Calculated results with some random noise added

A tin–vacancy defect pair (Sn_{Ga}–V_{Ga}) in β-Ga2O3 was studied in approximate hybrid DFT (HSE06) (remark: Sn_Ga–v_Ga can rearrange into a lower defect; v_Ga can rearrange into a lower defect), where its Eb ((Sn_{Ga}–V_{Ga})^{×} from Sn_{Ga}^{•} + V_{Ga}′, > 0 is attractive) equals 0.69 eV. A lithium–sodium defect pair (Li_{Mg}–Na_{Mg}) in B1 MgO was studied in approximate hybrid DFT (HSE06), where its Eb ((Li_{Mg}–Na_{Mg})^{×} from Li_{Mg}^{×} + Na_{Mg}^{×}, > 0 is attractive) equals 0.31 eV. Within approximate hybrid DFT (HSE06), a zirconium–vacancy defect pair (Zr_{Al}–V_{N}) in w-AlN is found to have an Eb ((Zr_{Al}–V_{N})^{•} from Zr_{Al}^{•} + V_{N}^{×}, > 0 is attractive) of 0.96 eV. Within approximate hybrid DFT (HSE06), a carbon–germanium defect pair (C_{Ga}–Ge_{Ga}) in hexagonal GaN is found to have an Eb (EF at the VBM, > 0 is attractive) of 0.05 eV. Sn on Hf's site next to Zr on Hf's site in monoclinic HfO2 [P21/c] was studied in approximate hybrid DFT (HSE06), where its Eb ((Sn_{Hf}–Zr_{Hf})^{×} from Sn_{Hf}^{×} + Zr_{Hf}^{×}, > 0 is attractive) equals -0.02 eV. Within approximate hybrid DFT (HSE06), a germanium–vacancy defect pair (Ge_{Si}–V_{Si}) in alpha-quartz SiO2 (remark: Ge_Si–v_Si(-1) may not be converged; Ge_Si–v_Si can rearrange into a lower defect) is found to have an Eb (EF at midgap, > 0 is attractive) of 1 eV. Within approximate hybrid DFT (HSE06), N on C's site next to a vacancy of C in 4H-SiC [P63mc] is found to have an Eb ((N_{C}–V_{C})^{×} from N_{C}^{•} + V_{C}′, > 0 is attractive) of 0.96 eV. A boron–carbon defect pair (B_{Si}–C_{Si}) in diamond cubic Si [Fd-3m] was studied in approximate hybrid DFT (HSE06), where its Eb (neutral pair from neutral constituents, > 0 is attractive) equals -0.82 eV. Within approximate hybrid DFT (HSE06), a vacancy–hydrogen defect pair (V_{Cd}–H_{i}) in zinc-blende CdTe is found to have an Eb (EF at the VBM, > 0 is attractive) of 0.87 eV. A hafnium–vacancy defect pair (Hf_{In}–V_{In}) in cubic In2O3 was studied in approximate hybrid DFT (HSE06), where its Eb (neutral pair from neutral constituents, > 0 is attractive) equals 1.56 eV. An yttrium–fluorine defect pair (Y_{Zr}–F_{i}) in monoclinic ZrO2 was studied in approximate hybrid DFT (HSE06) (remark: Y_Zr–F_i(0) can rearrange into a lower defect; the host may rearrange around Y_Zr–F_i(0); Y_Zr–F_i can rearrange into a lower defect; F_i(+1) can rearrange into a lower defect; F_i can rearrange into a lower defect), where its Eb ((Y_{Zr}–F_{i})^{×} from Y_{Zr}′ + F_{i}^{•}, > 0 is attractive) equals 1.5 eV. A vacancy of O next to interstitial H in HfZrO4 [Pc] (an ordered alloy) was studied in approximate hybrid DFT (HSE06) (remark: the atom fills the vacancy), where its Eb ((V_{O}–H_{i})^{•} from V_{O}^{×} + H_{i}^{•}, > 0 is attractive) equals 2.72 eV. A beryllium–vacancy defect pair (Be_{Ga}–V_{As}) in zinc-blende GaAs was studied in approximate hybrid DFT (HSE06) (remark: the host may rearrange around Be_Ga–v_As(-2); v_As can rearrange into a lower defect), where its Eb ((Be_{Ga}–V_{As})′′ from Be_{Ga}′ + V_{As}′, > 0 is attractive) equals 0.07 eV. An indium–vacancy defect pair (In_{Ge}–V_{Ge}) in Ge-I was studied in approximate hybrid DFT (HSE06), where its Eb ((In_{Ge}–V_{Ge})′ from In_{Ge}′ + V_{Ge}^{×}, > 0 is attractive) equals 1.25 eV. Ga on Al's site next to a vacancy of O in α-Al2O3 [R-3c] was studied in approximate hybrid DFT (HSE06), where its Eb (neutral pair from neutral constituents, > 0 is attractive) equals 1.33 eV.